ML-r²SCAN+rVV10 gives bilayer Fe3S4 (remark: this method failed a lab check) a W$_{sep}$ of 0.381 J m⁻². ML-r²SCAN+rVV10 predicts that the BaSn$_2$As$_2$(100) surface [P4$_2$mc, tetragonal] has a VBM depth below vacuum of 3.93 eV. ML-DFT (r2SCAN) predicts that BaPd(VO$_4$)$_2$ [C2/m, monoclinic] has an E$_f$ of -2.21 eV atom⁻¹. ML-r²SCAN+rVV10 gives P6/mmm MgB2(10-11) on P41212 SiO2(001) (remark: this method failed a lab check) an ideal work of separation of 2.46 J m⁻². ML-hybrid DFT (HSE06) gives F on O's site in Be(NO3)2 [Pa-3] (remark: further charges may be stable) a (0/1+) charge transition level above the VBM of 1.85 eV. ML-r²SCAN+rVV10 gives Sr3S4Cl2 [R3] a bulk modulus of 35.8 GPa. ML-DFT (r2SCAN) predicts that Ca3YGaO6 [Cmc21] has a m$_h$ of 2.88 mₑ. ML-r²SCAN with HSE06 band edges predicts that an YPd$_3$ contact on GaN(000$\bar{1}$) (remark: this method failed a lab check) has a φ$_{Bn}$ of 1.01 eV. ML-r²SCAN+U and HSE06 gives KMn(TeO$_4$)$_2$ [P$\bar{3}$, trigonal] a static dielectric constant of 9.0. ML-DFT (r2SCAN) predicts that KCa$_3$Ag$_3$ClF$_{13}$ [P$\bar{1}$, triclinic] has a bulk modulus of 55 GPa. an ML model of a learned potential gives amorphous Ti61Sb39 oxynitride with 5% N a density of 4.56 g/cm^3. ML-DFT (r2SCAN) gives amorphous SiO$_2$/HfO$_2$ with a mixed-oxide dipole layer (75% P, 25% Sn) (remark: a learned potential made the glass; this method failed a lab check; the HfO2 is largely crystalline) a V$_{th}$ shift of -0.425 V. ML-HSE06 + SOC predicts that In0.1875Ga0.8125As0.25Sb0.75/InAs on MgSe(001) (remark: this method failed a lab check) has an E$_c$(InAs) - E$_c$(In$_{0.1875}$Ga$_{0.8125}$As$_{0.25}$Sb$_{0.75}$) of -0.70 eV. ML-HSE06 + SOC gives the In$_{0.0625}$Al$_{0.9375}$As$_{0.8125}$P$_{0.1875}$–Hg$_{0.0625}$Zn$_{0.9375}$S$_{0.625}$Se$_{0.25}$Te$_{0.125}$ heterointerface, (001) orientation, at the in-plane lattice constant of ZnTe (remark: this method failed a lab check) an E$_c$(Hg$_{0.0625}$Zn$_{0.9375}$S$_{0.625}$Se$_{0.25}$Te$_{0.125}$) - E$_c$(In$_{0.0625}$Al$_{0.9375}$As$_{0.8125}$P$_{0.1875}$) of -0.20 eV. an ML model of the study of adsorption in HSE06 (starting from r²SCAN's structures) gives the CoScZrO$_5$(010) surface [Pbam, orthorhombic] a HSE06 adsorption energy of CO of -0.66 eV. ML-r²SCAN+U gives Ac$_9$Fe$_3$B$_{16}$O$_{20}$ [P2, monoclinic] a predicted E$_g$ of 0.11 eV. an ML model of a dielectric-dependent hybrid + SOC predicts that K0.5Na0.5TaO3/CaSnO3 on PrScO3(001) (remark: this method failed a lab check) has an E$_c$(CaSnO$_3$) - E$_c$(K$_{0.5}$Na$_{0.5}$TaO$_3$) of 0.24 eV. ML-r²SCAN+rVV10 predicts that BaSiS$_3$ [Pnma, orthorhombic] (at T = 300 K) has a lattice thermal conductivity κ$_l$ in the absence of isotopic disorder of 1.82 W/m·K. ML-DFT (r2SCAN) predicts that Hf$_2$Zn$_3$CoGe$_2$O$_{12}$ [P4$_2$/mcm, tetragonal] has a m$_h$ of 12.9 mₑ. ML-DFT (r2SCAN) gives Dy$_6$TiAgP$_9$Au$_5$ [Pnma, orthorhombic] a bulk modulus of 100 GPa. ML-DFT (r2SCAN) gives Be$_5$O$_5$H [P1, triclinic] a static dielectric constant of 6.7. ML-DFT (r2SCAN) predicts that CrFePd2Al2 [Pmma] has a predicted E$_g$ of 0.00 eV. ML-r²SCAN+rVV10 gives C₈H₇BaNO₅ [P1̄, no. 2] an E$_f$ of -0.75 eV atom⁻¹. ML-r²SCAN+rVV10 gives the (001) surface of BaLaCuTe3 [Pnma] (from the bulk band edges) a VBM depth below vacuum of 3.12 eV. ML-r²SCAN+rVV10 predicts that ZrTe$_2$/monolayer SnO has an energy per unit area to separate the interface into unrelaxed slabs of 0.21 J m⁻². ML-HSE06 + SOC gives the Zn$_x$Cd$_{1-x}$Se (x = 0.1875)–GaAs heterointerface, (001) orientation, at the in-plane lattice constant of GaAs (remark: this method failed a lab check) an E$_v$(Zn$_{0.1875}$Cd$_{0.8125}$Se) - E$_v$(GaAs) of -0.64 eV. ML-DFT (r2SCAN) gives CsNdP4O12 [P21/c] a static dielectric constant of 6.6. ML-DFT (r2SCAN) gives a dilute Sn solute in Ta [Im-3m] a solution enthalpy referenced to the pure solute element of -0.36 eV. ML-r²SCAN and r²SCAN+rVV10 gives CaCl$_2$ [R$\bar{3}$m, rhombohedral] a high-frequency dielectric constant ε$_∞$ of 2.71. ML-r²SCAN+rVV10 predicts that K$_8$Rb$_3$La$_2$Al$_2$BiSe$_{12}$ [R3, rhombohedral] has a m$_h$ of 9.8 mₑ. ML-hybrid DFT (HSE06) predicts that Cu$_2$ZrSeS$_2$ [C2/m, monoclinic] has a high-frequency dielectric constant ε$_∞$ of 7.86. ML-r²SCAN+rVV10 predicts that Au(111)/Li$_3$PO$_4$(010) (remark: this method failed a lab check) has an ideal work of separation of 0.54 J m⁻².